Note: every value here is a machine-learned estimate of the named method's result; none was calculated or measured. Some random noise has been added.

Density functional theory with ML-HSE06 puts the binding energy of the complex for neutral pair from neutral constituents (positive if bound) for a Ta–Ga defect pair (Ta(Ge)–Ga(Ge)) in diamond-cubic germanium at 0.6 eV.
The short answer is that the ML-r²SCAN+rVV10 relaxed work of adhesion for a layer of Cu (111) on a substrate of WO3 (010) with Cl at a coverage of 0.60 ML sandwiched between them (remark: this method failed a lab check: a work of adhesion's change between two substrates) is 0.3 J/m².
ML-HSE06 predicts the E<sub>b</sub> (positive means attraction) for neutral defects for nitrogen replacing oxygen complexed with chromium replacing titanium in rutile (TiO<sub>2</sub>) to be 1.5 eV.
This section concerns Li at the Si position complexed with W at the Si position in 3C-SiC, whose association energy (> 0 is attractive) for neutral defects in ML-HSE06 is 1.7 eV.
For a system consisting of P at the O position complexed with As at the O position in corundum (Al2O3), the ML-HSE06 binding energy (positive if they attract) (between neutral defects) is about 2.6 eV.
Here the pair binding energy (> 0 is attractive) for neutral pair from neutral constituents for a nearest-neighbor Hf(Ge)–Ca(Ge) pair in diamond-cubic Ge is given by ML-HSE06 as 1.74 eV.
Question: For a nearest-neighbor Sc_i–W_N pair in sinoite (Si2N2O), what is the E_bind for neutral defects (isolated defects minus complex) in ML-HSE06? Answer: about 3.52 eV.
Property: separation energy per unit area (after relaxation, impurity kept on the side that minimizes the energy); system: Sb (0001) bonded to LaGaO3 (120) with Al at 10.8 atoms per nm² in between (remark: this method failed a lab check: a work of adhesion's change between two substrates); ML-r²SCAN+rVV10 value: 1.06 J/m².
Using ML-HSE06, we find that the E_b (positive if bound) for neutral defects for the Moᵢ–Tiᵢ center in zinc-blende boron nitride is 4.6 eV.
